Surrogate-model predictions

Task: estimate the ML-predicted HSE06 result for a complex of a Hf_Ga substitution and an extra, interstitial O atom in wurtzite GaN.
Answer: complex binding energy with E_F at the conduction band's bottom 1.67 eV